Approximate values: calculated results with some random noise added.

The approximate HSE06 hybrid DFT transition level above valence band (+1/0) for Mg on Hf's site next to Sc on Hf's site in HfO2 (Pca21) (remark: the host may rearrange around Mg_Hf–Sc_Hf(+1)) is 0.66 eV.
With approximate HSE06 hybrid DFT, the transition level above valence band (-1/-2) for a defect pair of a substitutional P atom and a substitutional P atom in C (Fd3̄m) (remark: P_C–P_C(-1) has rearranged away from the named sites; the host may rearrange around P_C–P_C(-1); P_C–P_C(-2) has rearranged away from the named sites; the host may rearrange around P_C–P_C(-2)) is about 5.04 eV.
[approximate HSE06 hybrid DFT] The transition level above valence band (+4/+3) for a C-for-La substitution in hexagonal La₂O₃ (remark: C_La can rearrange into a lower defect; the host may rearrange around C_La(+3)) is about 0.41 eV.
For the transition level above valence band (+1/0) for a defect pair of a Zr-for-Al substitution and a Ga-for-Al substitution in wurtzite AlN, the approximate r2SCAN meta-GGA value is 3.72 eV.
The approximate r2SCAN meta-GGA transition level above valence band (0/-1) for a defect pair of Mn at an interstitial site and a substitutional B atom in c-Si (remark: at or just beyond a band edge in HSE06) is 0.9 eV.
Method: approximate r2SCAN meta-GGA; property: transition level above valence band (0/-1); structure: a defect pair of a substitutional Si atom and a substitutional N atom in cubic diamond (C); value: 2.92 eV.
For a La-for-Hf substitution in HfSiO₄ (I4₁/amd), the transition level above valence band (+1/0) at the approximate HSE06 hybrid DFT level of theory is about 0.3 eV.
Density functional theory with approximate r2SCAN meta-GGA puts the transition level above valence band (+2/+1) for a defect pair of an O interstitial and an Al-for-Ga substitution in InGaZnO₄ (P2/m, alloy with ordered site occupancy) at about -1.0 eV.
The value we adopt for the approximate HSE06 hybrid DFT transition level above valence band (-1/-2) of a defect pair of a Ga vacancy defect and a N-for-As substitution in cubic GaAs is 0.90 eV.
Checked the approximate r2SCAN meta-GGA transition level above valence band (+1/0) for a defect pair of an O vacancy defect and a B-for-Si substitution in hafnon (HfSiO₄) and got about 3.79 eV.
For a defect pair of an O vacancy defect and a Si-for-La substitution in A-type La₂O₃, the transition level above valence band (+1/-1) at the approximate PBE0 level of theory is about 5.27 eV.
Result for a defect pair of Cu at an interstitial site and a S-for-O substitution in α-quartz SiO₂ (P3₂21) (remark: the host may rearrange around S_O–Cu_i(-1)), approximate HSE06 hybrid DFT level, transition level above valence band (+1/-1): about 5.90 eV.
Our approximate r2SCAN meta-GGA estimate of the transition level above valence band (0/-1) for a defect pair of a Hf vacancy defect and a Ti-for-Hf substitution in baddeleyite-type HfO₂ (remark: the host may rearrange around Ti_Hf–v_Hf(0); the host may rearrange around Ti_Hf–v_Hf(-1); Ti_Hf–v_Hf can rearrange into a lower defect) is about 1.2 eV.
Based on approximate r2SCAN meta-GGA, the transition level above valence band (+3/+1) for Al on Ga's site next to a vacancy of N in wurtzite GaN (P63mc) is estimated at 0.25 eV.
